# Machine-learning estimates for materials that may not exist (not first-principles results)

According to ML-DFT (r2SCAN), As1 Cr1 Nb1 (Pnma) has a Poisson's ratio (μ) of 0.260.